Output of a DFT surrogate for possibly hypothetical materials (not calculations)

Calculations on La3Pr3Sc2Si4C2 [Immm] with ML-r²SCAN yield a VLT (10 nm film) of 28.0 %.

Calculations on Sr$_{2}$(VO$_{4}$)Cl [Pbcm] (at 300 kelvin) with ML-r²SCAN yield a heat-capacity-weighted mean anharmonic linewidth relative to frequency (%) of 2.52.

Calculations on the point defect Al$_\text{Sn}$ in ZnSnO$_{3}$ [R3c] (in the growth environment that most promotes this defect) with ML-r2SCAN with HSE06 band edges (remark: further charges may be stable) yield a defect formation energy ΔH$_{D}$,q (q = 0, E$_{F}$ = E$_{V}$) of 2.32 eV.

Calculations on Ba$_{14}$HfAg$_{4}$PIr$_{8}$ [R$\bar{3}$m] with ML-r²SCAN yield an imaginary permittivity ε″ at 633 nm of 13.5.

With ML-r²SCAN, we obtain for RaAc$_{2}$ZnO$_{5}$ [Pnma] a hole Fröhlich coupling constant of 4.2.

Calculations on La$_{2}$Cu$_{3}$Fe$_{4}$Ga [P$\bar{4}$m2] with ML-r²SCAN yield a second-order elastic constant C$_{11}$ of 137 GPa.

Calculations on Mg$_{5}$Zr$_{3}$Ru$_{4}$ [P4/mmm] with ML-r²SCAN yield a spin polarisation at the Fermi level of 5 %.

With ML-r2SCAN+rVV10, we obtain for the tetragonal strontium molybdate (001)/orthorhombic AlInN$_{2}$(100) [wurtzite (11-20)] interface, coincidence cell 2 an interface dipole barrier of -0.46 eV.

Calculations on Sr6Ni5Ag [P1] with ML-r²SCAN yield a maximum Drude plasma frequency of 2.44 eV.

Calculations on Y2MgAg16Pt3 [P4/mmm] with ML-r²SCAN yield a width of the energy range where the principal components of Re ε differ in sign of 0.000 eV.

Calculations on Y18V3FeRu2 [I-4m2] with ML-r²SCAN yield a v$_{F}$,rms of 1.48 ×10⁵ m/s.

With ML-r²SCAN, we obtain for Zr7Zn2Au3 [P6/mmm] a plasmonic figure of merit −ε′/ε″ at 633 nm of 0.18.